Properties predicted by machine learning for possibly hypothetical materials (not calculations).

compound	symmetry	system	theory	remark	valence band maximum below the vacuum level [eV]
(0001)-oriented Rb₂Se surface	#194	-	ML-r²SCAN+rVV10	-	2.43
(10-14)-oriented La₃InO₆ surface	#148	-	ML-r²SCAN	-	4.44
KGeOP	Ima2	(110) surface	ML-r²SCAN	-	3.90
(100)-oriented PbNd₂Si₂Se₈ surface	#15	-	ML-r²SCAN+rVV10	4f levels left out	5.61
(011)-oriented RaPdO₂ surface	#63	-	ML-r²SCAN	-	2.96
(001)-oriented Na₂Hf₇N₁₀ surface	#12	-	ML-r²SCAN	-	2.38
(010)-oriented Li₂Ti₂O₅ surface	#37	-	ML-r²SCAN	-	6.69
(011)-oriented Zn₃(AsO₄)₂ surface	#14	-	ML-r²SCAN	-	7.84
(100)-oriented BiVO₄ surface	#198	-	ML-r²SCAN	-	7.57
(010)-oriented RaCr₂VO₆ surface	#36	-	ML-r²SCAN+U	-	3.13
(010)-oriented Na₄O₃ surface	#58	-	ML-r²SCAN+rVV10	-	2.67
(0001)-oriented LaHfNbO₅ surface	#143	-	ML-r²SCAN	-	3.12